1. intermetallic Ti3InNi6Bi2 (space group P4/mmm): ML-r2SCAN predicted band gap E_g 0.0 eV